Output of a DFT surrogate (not calculations).

| formula | space group | case | theory | remark | result |
|---|---|---|---|---|---|
| W4Mo3NaKN6O12 | P3m1 | - | ML-HSE06 | - | estimated band gap 1.02 eV |
| Zn0.45Si0.22La0.19W0.14Ox glass | - | - | ML-r2SCAN+rVV10 | a learned potential made the glass | formation energy -2.53 eV/atom |
| Tm2OS2 | C2/m | P-on-S substitution (P_S) | ML-HSE06 | further charges may be stable; 4f levels left out | transition level above valence band (0/-1) 1.37 eV |
| La3WP6O24 | R3 | - | ML-HSE06 | - | estimated band gap 1.70 eV |
| Ca2CuO2I2 | P4/mnc | - | ML-r2SCAN+U | - | formation energy -2.01 eV per atom |
| (010)-oriented Sn2LiN3 surface | Cmc2_1 | - | ML-r2SCAN+rVV10 | - | ionization potential 5.52 eV |
| Tb7ScIr8Se24 | P1 | - | ML-r2SCAN+rVV10 | - | shear modulus 44.1 GPa |
| La0.67Hf0.25Ba0.08Ox glass | - | - | ML-r2SCAN+rVV10 | a learned potential made the glass | density 6.85 g/cm³ |